# A fitted model's guesses for materials that may not exist (not calculations)

crystal  space group  functional  magnetic moment [μB/atom]
ScLa3O  Pm-3m  ML-r2SCAN+rVV10  0.00
FeSrH4  C2/c  ML-r2SCAN+U  0.00